orthorhombic BaNb2O6 (010) contacted by α-MoGe2 (100) / ML-r2SCAN+rVV10 with HSE06 band edges (remark: this method failed a lab check) / electron Schottky barrier 0.36 eV
cubic BaF2 (111) contacted by fcc Pt (100) / ML-r2SCAN+rVV10 with HSE06 band edges (remark: this method failed a lab check) / electron Schottky barrier 4.29 eV
cubic Lu2Ti2O7 (110) contacted by L12 VRh3 (110) / ML-r2SCAN+rVV10 with HSE06 band edges (remark: this method failed a lab check) / electron Schottky barrier 0.73 eV
rhombohedral CuGaO2 (01-12) contacted by CsCl-type YbIn (100) / ML-r2SCAN+rVV10 with HSE06 band edges (remark: this method failed a lab check) / electron Schottky barrier 0.51 eV
Fm-3m LaBi(100) on I-4 Cu2ZnGeTe4(001) / ML-r2SCAN+rVV10 with HSE06 band edges (remark: this method failed a lab check) / electron Schottky barrier 0.06 eV
zinc-blende BeTe (110) contacted by tetragonal ZrAl3 (001) / ML-r2SCAN+rVV10 with HSE06 band edges (remark: this method failed a lab check) / electron Schottky barrier 1.29 eV
orthorhombic PtO2 (110) contacted by CrB-type TaB (001) / ML-r2SCAN+rVV10 with HSE06 band edges (remark: this method failed a lab check) / electron Schottky barrier 0.96 eV
tetragonal CdZnTe2 (112) [zincblende (110)] contacted by hexagonal Hf (0001) / ML-r2SCAN+rVV10 with HSE06 band edges (remark: this method failed a lab check) / electron Schottky barrier 0.23 eV